ML estimates for real and hypothetical materials (not calculations).

Calculations on YB₁₂/AlGaSb₂(001) with ML-DFT (r2SCAN) yield an interface energy of 1.3 J/m². With ML-DFT (r2SCAN), we obtain for Ta₂C/Si(111) an interface energy of 1.2 J/m². Calculations on ScCu/Ge(001) with ML-DFT (r2SCAN) yield an interface energy of -1.0 J/m². With ML-DFT (r2SCAN), we obtain for K on Ge(110) an interface energy of 0.2 J/m². With ML-DFT (r2SCAN), we obtain for Ti3Sb on InAlAs2(001) an interface energy of 0.0 J/m². With ML-DFT (r2SCAN), we obtain for TaS₂/InGaP₂(110) an interface energy of 0.4 J/m². Calculations on Fe/Ga₂AsP(110) with ML-DFT (r2SCAN) yield an interface energy of 3.5 J/m². Calculations on Sc₅Sn₃/InGaP₂(001) with ML-DFT (r2SCAN) yield an interface energy of -1.0 J/m². Calculations on YPd₃/diamond(110) with ML-DFT (r2SCAN) yield an interface energy of 4.4 J/m². Calculations on MgB2 on Si(001), with segregated Sc with ML-DFT (r2SCAN) yield an interface energy of 0.6 J/m². Calculations on YPt₂/AlAs(001) with ML-DFT (r2SCAN) yield an interface energy of 0.4 J/m². With ML-DFT (r2SCAN), we obtain for Zr3Si2 on GaN(10-10) an interface energy of 0.6 J/m². With ML-DFT (r2SCAN), we obtain for Ta2Si on H-terminated diamond(110) an interface energy of 1.7 J/m². With ML-DFT (r2SCAN), we obtain for Pt₃In/ZnS(110) an interface energy of 1.0 J/m². With ML-DFT (r2SCAN), we obtain for GdSi2 on BP(001) an interface energy of 0.3 J/m². Calculations on Yb₃Ge₅/AlGaAs₂(110) with ML-DFT (r2SCAN) yield an interface energy of 0.1 J/m². With ML-DFT (r2SCAN), we obtain for VPd₃/β-Ga₂O₃(001) an interface energy of 1.3 J/m². Calculations on Pt₃Zn/In₂AsP(001) with ML-DFT (r2SCAN) yield an interface energy of 0.2 J/m². With ML-DFT (r2SCAN), we obtain for Pd₅B₂/InAs(110) an interface energy of 0.5 J/m². Calculations on MgAg/β-Ga₂O₃(-201) with ML-DFT (r2SCAN) yield an interface energy of -3.1 J/m². Calculations on PtSn on GaN(000-1) with ML-DFT (r2SCAN) yield an interface energy of 1.7 J/m². Calculations on LaPt5 on AlN(0001) with ML-DFT (r2SCAN) yield an interface energy of 1.5 J/m². With ML-DFT (r2SCAN), we obtain for Ti₃SiC₂/AlAs(001) an interface energy of -0.4 J/m². Calculations on Hf2Pd on In2AsP(110) with ML-DFT (r2SCAN) yield an interface energy of 0.0 J/m². With ML-DFT (r2SCAN), we obtain for Sr5Si3 on 3C-SiC(001) an interface energy of 1.6 J/m². With ML-DFT (r2SCAN), we obtain for Ti2Ga on InGaP2(110) an interface energy of 0.0 J/m². Calculations on TaAl3 on Ga2AsSb(001) with ML-DFT (r2SCAN) yield an interface energy of 1.2 J/m². Calculations on Nb₃Au₂/ZnO(000-1) with ML-DFT (r2SCAN) yield an interface energy of -0.8 J/m². With ML-DFT (r2SCAN), we obtain for PdTe₂/ZnO(000-1) an interface energy of 1.1 J/m². Calculations on La₃Se₄/InAlAs₂(001) with ML-DFT (r2SCAN) yield an interface energy of 0.5 J/m². Calculations on Er₅Si₃/Si(111), with Se segregated at the interface with ML-DFT (r2SCAN) yield an interface energy of -0.2 J/m². With ML-DFT (r2SCAN), we obtain for HfRu on β-Ga2O3(100) an interface energy of -1.8 J/m².